# Neural-network predictions for materials that may not exist (not first-principles results)

La2Th3Al6Si4Pd7 (No. 166) was studied in ML-r2SCAN, where its cohesive energy per atom with spin-orbit coupling (SOC) equals 5.12 eV/atom.
Within ML-r²SCAN+rVV10, Ag2CaSrP2 (No. 164) (at T = 300 K) is found to have a phonon frequency below which 90% of the heat is carried of 139 cm^-1.
MoBa2N (No. 129) was studied in ML-r²SCAN+rVV10, where its stiffness matrix element C66 equals 33.6 GPa.
Within ML-r2SCAN, GaZn4Ni3Sc2 (No. 115) is found to have an imaginary part of the dielectric constant due to interband transitions at 1 eV of 34.6.
Within ML-r2SCAN, TaWIr3 (I213) is found to have a density of states at the Fermi level of 0.603 per eV per atom.
AlNb3(PO4)6 (R3) was studied in ML-HSE06, where its Δn equals 0.024.
Cu4VLaO8 (No. 166) was studied in ML-GW (G0W0 from r²SCAN), where its estimated minimum direct band gap with spin-orbit coupling equals 1.74 eV.
In4IrRhY2 (No. 38) was studied in ML-r2SCAN, where its density of states at the Fermi level equals 0.543 per eV per atom.
Cu6Hf6LaSr2O21 (No. 1) was studied in ML-r2SCAN, where its stiffness matrix element C33 equals 280 GPa.
AlBa3Sb3 (No. 176) was studied in ML-r²SCAN+rVV10 and r²SCAN, where its polaron effective mass mp* (holes) equals 0.69 mₑ.
Ag7NbLa3Na3O22 (No. 15) was studied in ML-r2SCAN, where its energy separation to the next conduction band equals 0.03 eV.
Within ML-HSE06, AlCaNaI6 (No. 12) is found to have a below-gap reflectance of 0.088.
Within ML-r2SCAN, CNb2W2Co4 (No. 12) is found to have a formation energy E_f calculated with spin–orbit coupling (SOC) of -0.07 eV/atom.
Within ML-r2SCAN, FrSn(CO3)F (P-6m2) is found to have an in-plane electron effective mass m*ab of 0.67 mₑ.
C10H24AtS2NaO5 (No. 5) was studied in ML-r²SCAN+rVV10, where its stiffness matrix element C12 equals 8 GPa.
C34H24Br2O6 (No. 2) was studied in ML-r²SCAN+rVV10 shifted to the HSE06 gap, where its n∞ equals 1.88.
NbGdNaKO5 (No. 129) was studied in ML-r2SCAN, where its Debye temp. (from avg. phonon frequency) equals 593 K.
Within ML-r2SCAN, Na2AgC2O6 (No. 2) is found to have a hole DOS effective mass of 8.7 mₑ.
Within ML-r2SCAN, K3Rb3H6PdRu2 (No. 107) is found to have an energy separation to the next conduction band of 0.43 eV.
Within ML-r2SCAN, BeAg2SiS4 (No. 82) is found to have an energy of cohesion of 3.93 eV/atom.
Within ML-r²SCAN+rVV10, amorphous Mg43B41Zr16 oxide (remark: a learned potential made the glass) is found to have a mean number of nearest neighbours around a cation of 4.52.
La2Ti2Cu3 (C2/m) was studied in ML-r2SCAN, where its relative change in magnetic moment per unit volumetric strain, (dM/M)/(dV/V) equals 2.66.
Within ML-r²SCAN and PBEsol+U, BaY2MnS5 (I4/mcm) is found to have a Δn of 0.040.
K3SeO3F3 (No. 146) was studied in ML-r²SCAN + spin-orbit coupling, where its SOC-induced valence-band spin splitting equals 0.07 meV.